Formula & Symmetry & Functional & Absorption of a small sphere in water (400 to 700 nm) [μm²/μm³] \\
\hline
tetragonal ZrNb$_{4}$Si$_{5}$ & P4/mmm, tetragonal & ML-r2SCAN meta-GGA & 14 \\